{"formula": "Ni10Co3Fe2Sb5O30", "sg": "P1, No. 1", "xc": "ML-r²SCAN+U and HSE06", "reflectance below the gap": 0.142}